Dy8BeGaGe7Rh7 [R-3, rhombohedral] was studied in ML-DFT-r2SCAN, where its formation enthalpy equals -0.97 eV per atom. MoRh3 in contact with CdZnTe2(001) was studied in ML-DFT-r2SCAN, where its specific interface energy γ_i equals 1.01 J/m2. C13H13ClN4O6 [P2_1/c, monoclinic] was studied in ML-DFT-HSE06, where its predicted energy band gap equals 3.08 eV. F_Se in Sr7Zr(BSe3)6 [R-3, rhombohedral] (defect formation energy minimized over growth conditions) was studied in ML-r2SCAN with HSE06 band edges (remark: further charges may be stable), where its ΔH_f (E_F = E_VBM + E_g/2) equals 1.00 eV. scandium(III) telluride (Sc2Te3) [R-3m, rhombohedral] was studied in ML-DFT-HSE06, where its predicted energy band gap equals 1.06 eV. Within ML-DFT-r2SCAN, the Pt_Sn–Sn_Pt double antisite in intermetallic PtSn2 [Fm-3m, cubic] (charge: 0) is found to have a defect formation energy E_form of a closely spaced antisite pair of 2.12 eV. Bi(0001) on MgF2(110) was studied in ML-r2SCAN+rVV10 (remark: this method failed a lab check), where its interfacial cleavage energy equals 0.27 J/m2. a (10-10)-oriented intermetallic Lu2Co3Ni surface [P6_3/mmc, hexagonal] was studied in ML-DFT-r2SCAN, where its work function equals 3.29 eV. Within ML-r2SCAN+U, iron(II) titanate (FeTiO3) [Cc, monoclinic] (remark: without LO-TO splitting) is found to have a highest Γ-point phonon frequency of 720 cm^-1. Within ML-DFT-r2SCAN, the amorphous SiO2–crystalline TaWN2 interface (remark: a learned potential made the glass; this method failed a lab check) is found to have a WF_eff of 4.77 eV. the Ge/In0.375Al0.25Ga0.375As0.5625P0.4375 interface (substrate: Ge(110)) was studied in ML-HSE06+SOC (remark: this method failed a lab check), where its band offset CBM(In0.375Al0.25Ga0.375As0.5625P0.4375) − CBM(Ge) equals 0.18 eV. Within ML-DFT-r2SCAN, CuNi15Si6Te6 [P-31m] is found to have a formation enthalpy of -0.36 eV per atom. The Cu_Mn–Mn_Cu double antisite in Y2CuMnSe5 (yttrium copper manganese selenide) [Cmc2_1, orthorhombic] (charge: 0) was studied in ML-DFT-r2SCAN, where its defect formation energy E_form of a closely spaced antisite pair equals 0.32 eV. amorphous Si81Al13La6 oxide was studied in ML-DFT-HSE06 (remark: a learned potential made the glass), where its predicted energy gap including band tails equals 5.89 eV. Within ML-DFT-r2SCAN, Yb2HfN3 (ytterbium hafnium nitride) [Immm, orthorhombic] is found to have a formation enthalpy of -1.75 eV per atom. Within ML-r2SCAN+U, a (001)-oriented NiGeO3 surface [Pnma, orthorhombic] is found to have an IP of 7.00 eV. KNbO3/KNbO3 on Ba0.5Sr0.5TiO3(001) was studied in an ML model of a dielectric-dependent hybrid+SOC (remark: this method failed a lab check), where its band offset CBM(second layer) − CBM(first layer) equals 0.01 eV. a (001)-oriented intermetallic Sn4Ir5 surface [I4/m, tetragonal] was studied in ML-DFT-r2SCAN, where its work function equals 4.53 eV. Within ML-DFT-r2SCAN, hydrogen in silver at 700 K is found to have a ΔG_seg (bulk → GB) of 0.01 eV. Within ML-r2SCAN+rVV10, the (11-20) surface of Y6RhAl2 [P-62m] is found to have a specific surface energy of 1.21 J/m2. Sb_Ge in ordered Ge0.1875Si0.8125 [P1, triclinic] was studied in ML-r2SCAN with HSE06 band edges (remark: further charges may be stable), where its (+/0) thermodynamic transition level above the valence band edge equals 1.05 eV. Within an ML model of a dielectric-dependent hybrid+SOC, the SrHf0.5Ti0.5O3/AgNbO3 interface (substrate: PrScO3(001)) (remark: this method failed a lab check) is found to have a band offset CBM(AgNbO3) − CBM(SrHf0.5Ti0.5O3) of -1.46 eV. The (112) face of Ba2CuUO6 (barium copper uranium oxide) [I4/mmm, tetragonal] was studied in ML-DFT-r2SCAN, where its IP equals 5.37 eV. a MgB2(0001) (P6/mmm) contact to AlInP2(100) (P-4m2) [zincblende (110)] was studied in ML-r2SCAN+rVV10 with HSE06 band edges (remark: this method failed a lab check), where its barrier height Φ_Bn equals 0.85 eV.